Machine-learning estimates, not calculations

ML-r2SCAN+rVV10 predicts that Fddd Ag2SO4(011) on Pm-3m KMgF3(110) has a W_sep of 0.86 J m-2.
ML-r2SCAN+rVV10 gives the Pd7Se4(010)/CuSe2(010) interface a W_sep of 1.33 J m-2.
ML-r2SCAN+rVV10 predicts that the HfW2(111)/CoSi(111) interface has a W_sep of 5.03 J m-2.
ML-r2SCAN+rVV10 predicts that the TaO2(101)/SiO2(101) (I-42d) interface (remark: this method failed a lab check: work of separation) has a W_sep of 2.7 J m-2.
ML-r2SCAN+rVV10 predicts that I4/mmm Bi2O2Se(112) on Fm-3m AgBr(111) has a W_sep of 0.71 J m-2.
ML-r2SCAN+rVV10 predicts that Fm-3m TaN(100) on Fm-3m Rh2P(100) has a W_sep of 3.96 J m-2.
ML-r2SCAN+rVV10 gives the PtSi(011)/FePt(001) interface a W_sep of 3.59 J m-2.
ML-r2SCAN+rVV10 predicts that the Mg(10-11)/KYS2(10-14) interface (remark: this method failed a lab check: work of separation) has a W_sep of 0.51 J m-2.
ML-r2SCAN+rVV10 gives the CoPt(001)/AlAs(100) interface (remark: this method failed a lab check: work of separation) a W_sep of 3.05 J m-2.
ML-r2SCAN+rVV10 gives the Ba3SnO(110)/MgPd(110) interface a W_sep of 1.01 J m-2.
ML-r2SCAN+rVV10 gives a film of Fe(110) on LaInO3(100) (orthorhombic perovskite structure) (remark: this method failed a lab check: a work of adhesion's change between two substrates) a W_sep of 2.08 J m-2.
ML-r2SCAN+rVV10 gives the Ti5Al2C3(0001)/Nb5N6(0001) interface a W_sep of 2.16 J m-2.